Read every value below as a machine-learned estimate of what the stated method would give, not as a calculation or measurement. Some random noise has been added.

For the minimum segregation energy (interface minus semiconductor interior, at the most favourable site) of the S_i defect in the interfacial region of Sr (fcc)/Si(001) (remark: an idealized interface), ML-r2SCAN yields -6.2 eV.
The ML-r2SCAN data give the work of separation after relaxation for CaF2(111) (fluorite structure) coated with Sb(0001), with 7.9e14 Cl atoms per square centimetre at the boundary (remark: not checked against measurements) as 0.0 J/m2.
ML-r2SCAN predicts the interfacial segregation energy for Be substituting for Si located at the Si(001)/Zn boundary (remark: an idealized interface) to be -2.0 eV.
Method: ML-r2SCAN; property: dopant segregation energy (best interface site relative to the semiconductor interior, negative if the interface is preferred); structure: one Ta atom in an interstitial position at the junction of Sc3Si5 (AlB2 type with ordered vacancies) and Si(001) (remark: an idealized interface); value: about -1.64 eV.
For TiB(210) (FeB structure) covered first with Zr at a dose of 1.0e15 cm^-2 and then with Mg(0001) (remark: this method has passed no lab check, and failed one on pairs that react), the work of separation (relaxed, with the impurity staying on whichever surface gives the lower energy) expected from ML-r2SCAN+rVV10 is 2.1 J/m².
The ML-r2SCAN value of the relaxed work of separation (impurity left on the energetically preferred surface) for V(110) on X1 oxyorthosilicate-type La2SiO5(-101) with 0.25 ML of Cr trapped beneath the film (remark: not checked against measurements) is 1.03 J/m2.
System: the Cu/SiGe(110) interface with Ta at an interstitial site (remark: an idealized interface); functional: ML-r2SCAN; solute segregation energy (energy with the dopant at its preferred interface site less that with it in the semiconductor): -1.57 eV.
Entry for Sn(100) on rutile-type SnO2(101) with 6.4e14 atoms/cm² of Cr between them (remark: this method failed a lab check: a work of adhesion's change between two substrates): ML-r2SCAN+rVV10 relaxed adhesion energy (work per area to split the interface, minimized over which surface keeps the impurity) = 0.9 J/m².
For an interstitial Nb atom at the interface of Au on Si(001) (remark: an idealized interface), the segregation energy per dopant atom expected from ML-r2SCAN is about -1.5 eV.
ML-HSE06 | Te on the O sublattice in the first coordination shell of a single Cu interstitial in rock-salt MgO (remark: all defects neutral) | binding energy | 0.84 eV
With exchange and correlation described by ML-HSE06, the pairwise binding energy for a complex of an extra Mo atom between lattice sites and the Zr interstitial at nearest-neighbour separation in silicon (remark: all defects neutral) is about 1.0 eV.
Next is the interface between Au(001) and β-YF3-type YF3(111) containing S impurities at 5.0e14 cm⁻² (remark: this method failed a lab check: a work of adhesion's change between two substrates), where ML-r2SCAN+rVV10 puts the work of separation after relaxation at 0.4 J/m2.
Turning to the Au interstitial adjacent to Bi at a site normally held by As in GaAs, the ML-HSE06 defect binding energy (pair and separate parts all uncharged, positive means bound) amounts to -0.2 eV.
For reference, the ML-r2SCAN relaxed interfacial work of separation for the Ag(111)-on-YF3(001) (β-YF3 structure) interface carrying Cl at a dose of 2.3e14 cm^-2 (remark: not checked against measurements) is 0.2 J/m2.
The ML-HSE06 result for the binding energy (separated minus paired, all defects neutral) of a pair of adjacent defects in bixbyite Y2O3 comprising an extra Zn atom between lattice sites and a single Nb interstitial is about 1.3 eV.
Note that the ML-HSE06 pair stabilization energy (energy saved by combining two neutral defects into a neutral complex) for a single Ga vacancy next to a single Ag atom replacing Ga in zinc-blende GaP is about 0.6 eV.
If you need the defect-defect binding energy for the Au_W substitutional defect with the W vacancy as its nearest neighbour in WS2 (P63/mmc) (remark: all defects neutral), ML-HSE06 gives 0.7 eV.
Density functional theory with ML-HSE06 puts the pair binding energy for substitutional Sr on the Si site next to substitutional Zn in Si (remark: all defects neutral) at about 2.2 eV.
